Predictions of a model fitted to DFT for known or invented materials (not simulated directly)

Calculations on orthorhombic Co2Si with ML-r2SCAN meta-GGA (remark: without LO-TO splitting) yield an ω_max(Γ) of 419 cm-1.

With an ML model of the study of a defect (r2SCAN+rVV10, against HSE06's band edges), we obtain for an O-on-P substitution (O_P) in AgP15 (P-1, triclinic) (remark: further charges may be stable) a defect formation energy (DFE) with E_F at the center of the band gap, under defect-favoring growth conditions of 1.60 eV.

With ML-r2SCAN meta-GGA, we obtain for the amorphous SiO2/HfO2 interface modified by an oxide layer of 50 at.% La and 50 at.% Ca on a cation basis (remark: a learned potential made the glass; this method failed a lab check; the HfO2 is largely crystalline) a ΔVt of -0.800 V.

Calculations on Pt3B2S9 (P-62m, hexagonal) (temperature: 300) with ML-r2SCAN+rVV10 yield a Tr(κ_L)/3 of the isotopically pure material at 300 K (BTE, r2SCAN functional) of 23.6 W m-1 K-1.

Calculations on a (010)-oriented surface of Co2AlN2 (Cmmm, orthorhombic) with an ML model of the study of adsorption in HSE06+D4 (starting from r2SCAN's structures) yield a ΔE_ads(OH) at the HSE06-D4 level of -0.37 eV.

Calculations on Pr vacancy diffusion in Pr2O3 (Ia-3, cubic) (ion charge: 3, path: the easiest) with ML-HSE06 on a learned potential's paths yield an E_m of 2.32 eV.

Calculations on the (111) surface of Ba7Ru6O19 (C2/m) with ML-r2SCAN meta-GGA yield a γ_surf of 0.89 J/m².

Calculations on MgBe2O3 (Imm2, orthorhombic) (temperature: 300) with ML-r2SCAN meta-GGA yield a Tr(κ_L)/3 of the isotopically pure material at 300 K (BTE, r2SCAN functional) of 52 W m-1 K-1.

With ML-r2SCAN+rVV10, we obtain for Pm-3m NdCd(100) on P42/nmc HfO2(100) (remark: this method failed a lab check) an interfacial work of separation of 1.87 J/m².

Calculations on Ra(AlH4)2 (P-4n2, tetragonal) with ML-G0W0 with spin-orbit coupling yield an estimated energy band gap of 6.11 eV.

With ML-r2SCAN+rVV10, we obtain for rhombohedral PtTe (0001) on D022 NbGa3 (001) (remark: this method failed a lab check) an interfacial work of separation of 1.31 J/m².

With ML-r2SCAN meta-GGA, we obtain for Na4TeO5 (P-1) a high-frequency dielectric constant ε_∞ of 2.88.

With ML-r2SCAN+rVV10, we obtain for Sc6Hg4TeSe12 (P-43m, cubic) a mean linear CTE at 300 K of 6.1 ppm/°C.

Calculations on a (100)-oriented surface of Zn6Si3SnGe2P12 (I-4, tetragonal) with an ML model of the study of adsorption in HSE06+D4 (starting from r2SCAN's structures) yield an adsorption energy ΔE_O calculated with HSE06+D4 of -0.99 eV.

Calculations on crystalline Sc3Sb on amorphous Al2O3 with ML-r2SCAN meta-GGA (remark: a learned potential made the glass; this method failed a lab check) yield a gate electrode EWF of 3.35 eV.

Calculations on SrHfBr6 (P3m1, trigonal) with ML-HSE06 hybrid DFT yield an estimated energy band gap of 4.06 eV.